Surrogate-model predictions for real and hypothetical materials (not simulated directly):

When v_Zn migration in TaRePtZn (space group F-43m, no. 216) (path: the easiest) is calculated with ML-r2SCAN on a learned potential's paths, the E_mig is 1.30 eV.